Rough figures, taken from calculations and perturbed at random

Within approximate HSE06, the nearest-neighbour configuration of N at a site normally held by O and a single Al vacancy in alpha-Al2O3 [R-3c] (remark: N_O–v_Al(+2) can rearrange into a lower defect; N_O–v_Al(+1) can rearrange into a lower defect; N_O–v_Al can rearrange into a lower defect) is found to have an energy of the +2/+1 transition above the valence band top of 1.33 eV.
Mobile interstitial K, q = +1 in HfO2 [Pca21] (polar orthorhombic) was studied in approximate HSE06, where its hopping barrier for long-range diffusion (along [1 0 0]) equals 1.32 eV.
Within approximate HSE06, Cl replacing a C atom beside As at a Si site in 4H-SiC is found to have a position of the +1/0 level above the VBM of 1.96 eV.